Estimates, from a fitted model

For each compound: ML-estimated electron affinity E_A [eV]; ML-estimated volume per atom V₀ [Å³]; ML-estimated bandgap [eV]; ML-estimated incompressibility [GPa]; ML-estimated θ_D [K]
Cs3P, 0.57 43 1.05 13.6 110
HgH5CI3N2, 3.42 20 2.34 9.9 130
CH6NSnI0.1Br2.9, 3.66 16.9 1.97 11.9 170
CaZnGaSiN, 2.97 16.2 1.04 86 430
K2Rb2MnSb2, 1.33 39 1.03 15.7 140
GaP0.9Bi0.1, 4.13 21 1.59 83 380
Mo2SbH4CO3N, 3.97 12.4 2.08 35.4 290
K3Er2As3, 1.64 30 0.94 33.0 210
Na0.96Li0.04Cl, 0.80 22 8.34 25.3 310
CH5N2SnCl3, 3.41 15.4 3.42 11.2 200
Rb2CrCl5, 3.73 28 2.40 14.5 180
Ce4Cu6Sn3Ge3S18, 3.90 22 1.67 56 270
Sr6P6S17, 2.37 24 4.03 34.8 260
AgPb3ICl6, 3.33 27 3.08 27.4 140
As0.29P0.71, 3.97 20 0.19 29.3 270
TlSnBr3, 3.29 33 2.66 17.9 120
Ag2AlGaS4, 4.04 21 3.00 69 260
K3ICl4, 2.49 33 3.03 13.0 160
Sr3Cu6Ge3Bi2Se15, 3.68 24 1.37 44.8 220
F, 4.35 15.2 6.13 4.01 160
AgPbS2, 4.26 23 0.89 51 160
Mg3GeBi4Te10, 4.29 31 0.42 36.1 170
NaBe4MoP5, 3.46 14.9 1.06 84 510
Sb4S3O13, 2.72 14.9 4.59 24.3 240